Values estimated by a neural network for real and hypothetical materials (not first-principles results)

With ML-r2SCAN, we obtain for HgSc2Se4 (space group No. 227) (T/K = 300) a heat-carrier mean free path (median) of 25.4 nm.
With ML-r2SCAN+rVV10, we obtain for CaZn2Se2 (space group No. 164) (T/K = 300) a heat-carrier mean free path (median) of 25.0 nm.
Calculations on Cu2CaGeSe2S2 (space group No. 31) (T/K = 300) with ML-r2SCAN yield a heat-carrier mean free path (median) of 38 nm.
Calculations on LiNbO2F2 (space group No. 9) (T/K = 300) with ML-r2SCAN yield a heat-carrier mean free path (median) of 9.4 nm.
Calculations on Ga3FeCo2Cu3O12 (space group No. 74) (T/K = 300) with ML-r2SCAN+U yield a heat-carrier mean free path (median) of 155 nm.
With ML-r2SCAN+U, we obtain for Cs2RbCa2CuO6 (space group No. 18) (T/K = 300) a heat-carrier mean free path (median) of 13.3 nm.
Calculations on Mg2Zn3SeS4 (space group No. 119) (T/K = 300) with ML-r2SCAN yield a heat-carrier mean free path (median) of 120 nm.
Calculations on gadolinium metaborate (space group No. 72) (T/K = 300) with ML-r2SCAN yield a heat-carrier mean free path (median) of 10.4 nm.